Estimated by a model fitted to DFT

## Cmcm TiSi2(010) on Fm-3m YPo(100)
surrogate r²SCAN+rVV10 results
work of separation: 1.91 J/m²

## I4/mmm SrGa4(112) on F-43m YNiBi(100)
surrogate r²SCAN+rVV10 results
remark: this method failed a lab check: work of separation
work of separation: 1.83 J/m²

## Pm-3m YbIn (111)/P4/nmm SnO (001) interface
surrogate r²SCAN+rVV10 results
remark: this method failed a lab check: work of separation
work of separation: 0.75 J/m²

## I4/mcm Mo5Si3 (100)/P-3m1 HfTe2 (0001) interface
surrogate r²SCAN+rVV10 results
work of separation: 1.06 J/m²

## P42/mnm CrO2 (110)/P-3m1 Mg3Sb2 (10-11) interface
surrogate r²SCAN+rVV10 results
remark: this method failed a lab check: work of separation
work of separation: 1.24 J/m²

## Fm-3m Ca (100)/Fm-3m Ir (110) interface
surrogate r²SCAN+rVV10 results
work of separation: 3.61 J/m²

## C2/m TaSb2 (001)/Fm-3m ZrO2 (111) interface
surrogate r²SCAN+rVV10 results
remark: this method failed a lab check: work of separation
work of separation: 1.71 J/m²

## Fd-3m Co3O4 (100)/P4/nmm PbClF (001) interface
surrogate r²SCAN+rVV10 results
work of separation: 0.89 J/m²